Rough figures, taken from calculations and perturbed at random.

For a Σ5(310) Rh GB with B_i at site 1, the approximate HSE06 (Ansatz, on a learned potential's structure, coarse mesh) segregation energy per defect is -1.31 eV.
We consider a Σ13(510) grain boundary in Cu (second structure) with substitutional C at the tight site, for which the approximate r²SCAN (Ansatz, on a learned potential's structure, mesh ang: 45) segregation energy per defect is -0.97 eV.
In approximate LDA (VASP, on a learned potential's structure, mesh ang: 32), the segregation energy per defect associated with a (10$\bar{1}$2) grain boundary in ruthenium doped interstitially with oxygen at position 1 is -2.52 eV.
This section concerns a Σ13(510) grain boundary in Cu with S in hole 1 and its roomy atom taken out and its tight atom taken out, whose segregation energy per defect in approximate r2SCAN is about -0.02 eV.
When a Σ5(310) grain boundary in Mo with C in hole 1 is treated with approximate r²SCAN (Ansatz, on a learned potential's structure, mesh ang: 32), the segregation energy per defect is -2.31 eV.
Density functional theory with approximate r²SCAN (Ansatz, on a learned potential's structure, grain ang: 16, mesh ang: 40, relaxed ang: 11) puts the segregation energy per defect for a Σ11(113) grain boundary in Ir with Si for its tight atom at about -0.29 eV.
Note on a Σ5(210) grain boundary in Mo with O at interstitial site 1, S at interstitial site 2 and a vacancy at the loose site (2-fold supercell): segregation energy per defect with approximate r²SCAN (Ansatz, on a learned potential's structure, coarse mesh) is about -2.01 eV.
Approximate r²SCAN (Ansatz, on a learned potential's structure, coarse mesh) predicts the segregation energy per defect for a Σ9(114) CSL boundary in W with B inserted interstitially at site 1 to be -4.1 eV.
Density functional theory with approximate r2SCAN puts the segregation energy per defect for a vacancy-containing Ru (10$\bar{1}$2) grain boundary (large-volume Ru site vacant) at -0.33 eV.
The approximate r2SCAN data give the segregation energy per defect for the S-doped W Σ3(112) GB (substitution at the open site, 4-fold cell) as about -0.66 eV.
For a system consisting of a Σ3(111) molybdenum grain boundary containing a compressed-site vacancy, the approximate r²SCAN (Ansatz, on a learned potential's structure, coarse mesh) segregation energy per defect is about -3.02 eV.
The approximate LDA (Quantum ESPRESSO, on a learned potential's structure) data give the segregation energy per defect for a (21$\bar{3}$0) grain boundary in ruthenium doped interstitially with sulfur at position 1 as about -3.11 eV.
With exchange and correlation described by approximate r²SCAN (Ansatz, on a learned potential's structure, coarse mesh), the segregation energy per defect for a Σ11(332) grain boundary in W with O in hole 3 and H for its roomy atom is -1.70 eV.
As for a Σ13(510) grain boundary in Cu, second form, with C for its tight atom, the segregation energy per defect with approximate r²SCAN (Ansatz, on a learned potential's structure, coarse mesh) comes out at about -0.98 eV.
What does approximate r2SCAN give for the segregation energy per defect of a (11-23) grain boundary in Ru with S for its tight atom? -2.6 eV.
We report the approximate LDA (VASP, mesh ang: 32) segregation energy per defect for the C-decorated Σ3(111) boundary in Co (interstitial position 1, 4× supercell) as 0.6 eV.
